Machine-learning estimates, not calculations

ML-predicted r²SCAN+rVV10 gives V5Si3(101) (I4/mcm) deposited on V2C(010) (Pbcn) a W_sep of 5.42 J m-2. ML-predicted r²SCAN+rVV10 gives P63/mmc Er(0001) on Pm-3m Ti3AlC(111) a W_sep of 3.74 J m-2. ML-predicted r²SCAN+rVV10 gives LaPt2(110) (Fd-3m) deposited on Al(100) (Fm-3m) a W_sep of 2.98 J m-2. ML-predicted r²SCAN+rVV10 gives K2Se(110) (Fm-3m) deposited on NaO(10-10) (P-62m) a W_sep of 0.76 J m-2. ML-predicted r²SCAN+rVV10 predicts that Rh(001) on YB6(111) (calcium hexaboride structure) (remark: this method has passed no lab check, and failed one on pairs that react) has a W_sep of 3.8 J m-2. ML-predicted r²SCAN+rVV10 predicts that SmRh(110) (Pm-3m) deposited on Co2FeSi(110) (Fm-3m) has a W_sep of 3.13 J m-2. ML-predicted r²SCAN+rVV10 gives Pt(111) (Fm-3m) deposited on Ti2AlC(0001) (P6_3/mmc) a W_sep of 6.14 J m-2. ML-predicted r²SCAN+rVV10 predicts that LaRu2(111) (Fd-3m) deposited on Li3Sb(111) (Fm-3m) (remark: this method failed a lab check: work of separation) has a W_sep of 1.61 J m-2. ML-predicted r²SCAN+rVV10 gives Al2O3(0001) (R-3c) deposited on Mg3Sb2(0001) (P-3m1) a W_sep of 2.5 J m-2. ML-predicted r²SCAN+rVV10 predicts that Cmcm CrB(010) on P42/mnm MgF2(100) (remark: this method failed a lab check: work of separation) has a W_sep of 0.66 J m-2. ML-predicted r²SCAN+rVV10 gives P-6m2 MoP(10-10) on Pm-3m MgAu(110) a W_sep of 2.06 J m-2. ML-predicted r²SCAN+rVV10 gives PtSn(10-10) (P6_3/mmc) deposited on Bi2TeO5(100) (Aem2) (remark: this method failed a lab check: work of separation) a W_sep of 0.51 J m-2.